Estimated by a model fitted to DFT

[estimated HSE06] 2H-tungsten disulphide, cobalt interstitial adjacent to the fluorine interstitial: association energy for Co_i^{+} + F_i^{-} ⇌ (Co_i–F_i)^{0} (> 0 is attractive) = 0.57 eV
[surrogate HSE06] α-quartz silicon dioxide (space group P3_221), rhenium on the silicon site adjacent to tin on the silicon site: association energy for neutral defects (> 0 is attractive) = 0.3 eV
[estimated HSE06] sinoite (disilicon dinitride oxide), gallium on the nitrogen site adjacent to nitrogen on the oxygen site (remark: shallow levels aren't counted): E(+/2+) - E_VBM = 0.96 eV
[ML-predicted HSE06] gallium antimonide, tellurium on the antimony site adjacent to the chromium interstitial (remark: shallow levels aren't counted): E(+/2+) - E_VBM = 0.14 eV
[ML-estimated HSE06] β-Si3N4 (space group P63/m), C on N's site next to C on Si's site: association energy for Fermi energy at the conduction band edge (> 0 is attractive) = -0.73 eV
[ML-estimated HSE06] GeO2 (space group P3121), Y migration by the interstitial mechanism, α-quartz, charge +3: migration barrier = 0.58 eV
[estimated HSE06] zinc(II) selenide, rhenium on the zinc site adjacent to strontium on the zinc site: association energy for Re_Zn^{0} + Sr_Zn^{0} ⇌ (Re_Zn–Sr_Zn)^{0} (> 0 is attractive) = 0.12 eV
[ML-HSE06] gallium(III) nitride, arsenic on the gallium site adjacent to hafnium on the gallium site: association energy for As_Ga^{2+} + Hf_Ga^{+} ⇌ (As_Ga–Hf_Ga)^{3+} (> 0 is attractive) = -0.81 eV
[ML-estimated HSE06] zinc-blende ZnS (space group F-43m), Nb on Zn's site next to interstitial Cu: association energy for neutral defects (> 0 is attractive) = 1.06 eV
[surrogate r2SCAN] hcp titanium, vacancy-assisted diffusion of substitutional bromine on titanium sites: migration barrier = 0.99 eV
[ML-HSE06] zinc-blende InP (space group F-43m), P on In's site next to interstitial F: association energy for P_In^{2+} + F_i^{-} ⇌ (P_In–F_i)^{+} (> 0 is attractive) = 0.91 eV
[surrogate r2SCAN] anatase titania, vacancy-assisted diffusion of substitutional fluorine on oxygen sites, q=+1: migration barrier = 2.31 eV